Properties predicted by machine learning for materials that may not exist (not simulated directly):

Formula	Symmetry	System	Theory	Result
CdBe3S4	R3m	temperature: 300	ML-DFT-r2SCAN	average lattice thermal conductivity κL at 300 K without isotope scattering (Boltzmann transport equation, r2SCAN) 15 W m-1 K-1
AlAs₆Ga₃La₂	Pnma, no. 62	-	ML-DFT-r2SCAN	average lattice thermal conductivity κL at 300 K without isotope scattering (Boltzmann transport equation, r2SCAN) 2.3 W m-1 K-1
NaF3	Pnma	at 300 K	ML-DFT-r2SCAN	lattice thermal conductivity without isotope scattering 1.8 W m-1 K-1
CdK₂Se₄Ti	Pca2₁, no. 29	temperature: 300	ML-r2SCAN+rVV10	average lattice thermal conductivity κL at 300 K without isotope scattering (Boltzmann transport equation, r2SCAN) 0.4 W m-1 K-1
Au₃Cs₂Sb₃	C2, no. 5	temperature: 300	ML-r2SCAN+rVV10	average lattice thermal conductivity κL at 300 K without isotope scattering (Boltzmann transport equation, r2SCAN) 0.3 W m-1 K-1
SnSr₂	Pnma, no. 62	at a temperature of 300 K	ML-DFT-r2SCAN	lattice thermal conductivity without isotope scattering 1.1 W m-1 K-1
HfO₄Zr	P1̄, no. 2	-	ML-DFT-r2SCAN	average lattice thermal conductivity κL at 300 K without isotope scattering (Boltzmann transport equation, r2SCAN) 10 W m-1 K-1
In₂S₂Te	C2/m, no. 12	at a temperature of 300 K	ML-r2SCAN+rVV10	lattice thermal conductivity without isotope scattering 1.5 W m-1 K-1
NaS₂Sc	R3̄m, no. 166	-	ML-DFT-r2SCAN	average lattice thermal conductivity κL at 300 K without isotope scattering (Boltzmann transport equation, r2SCAN) 6 W m-1 K-1
F₆LiMn₂Na	R3, no. 146	at a temperature of 300 K	ML-r2SCAN+U	lattice thermal conductivity without isotope scattering 2.4 W m-1 K-1
GaMgSe₃Y	P2₁/m, no. 11	at a temperature of 300 K	ML-DFT-r2SCAN	lattice thermal conductivity without isotope scattering 1.0 W m-1 K-1
CaNa₂O₄	I4̄2d, no. 122	-	ML-DFT-r2SCAN	average lattice thermal conductivity κL at 300 K without isotope scattering (Boltzmann transport equation, r2SCAN) 2.7 W m-1 K-1
AlMgTe₂	P6₃mc, no. 186	-	ML-r2SCAN+rVV10	average lattice thermal conductivity κL at 300 K without isotope scattering (Boltzmann transport equation, r2SCAN) 9 W m-1 K-1
CaF₁₂Si₂Sr	P31m, no. 157	at a temperature of 300 K	ML-DFT-r2SCAN	lattice thermal conductivity without isotope scattering 1.4 W m-1 K-1
AgLa₂S₅Y	Cmc2₁, no. 36	at a temperature of 300 K	ML-DFT-r2SCAN	lattice thermal conductivity without isotope scattering 1.6 W m-1 K-1
As₅Ge₅P₂₄	P1̄, no. 2	temperature: 300	ML-r2SCAN+rVV10	average lattice thermal conductivity κL at 300 K without isotope scattering (Boltzmann transport equation, r2SCAN) 7 W m-1 K-1
HgMgTe₂	P4̄m2, no. 115	temperature: 300	ML-r2SCAN+rVV10	average lattice thermal conductivity κL at 300 K without isotope scattering (Boltzmann transport equation, r2SCAN) 1.2 W m-1 K-1
AlNOZn	Pca2₁, no. 29	temperature: 300	ML-DFT-r2SCAN	average lattice thermal conductivity κL at 300 K without isotope scattering (Boltzmann transport equation, r2SCAN) 29 W m-1 K-1
CsRbSn2P2	P21/m	-	ML-r2SCAN+rVV10	average lattice thermal conductivity κL at 300 K without isotope scattering (Boltzmann transport equation, r2SCAN) 0.9 W m-1 K-1
Cu₃O₄Ta	P1̄, no. 2	at a temperature of 300 K	ML-DFT-r2SCAN	lattice thermal conductivity without isotope scattering 2.2 W m-1 K-1
LaAlO3	Cmcm	temperature: 300	ML-DFT-r2SCAN	average lattice thermal conductivity κL at 300 K without isotope scattering (Boltzmann transport equation, r2SCAN) 4 W m-1 K-1
M-DyNbO₄	-	at a temperature of 300 K	ML-DFT-r2SCAN	lattice thermal conductivity without isotope scattering 5 W m-1 K-1
AgAlMgSe₃	Cm, no. 8	at a temperature of 300 K	ML-r2SCAN+rVV10	lattice thermal conductivity without isotope scattering 1.7 W m-1 K-1
Bi₆Ca₃Nd₂O₂₁Si₃	R3m, no. 160	at a temperature of 300 K	ML-DFT-r2SCAN	lattice thermal conductivity without isotope scattering 1.0 W m-1 K-1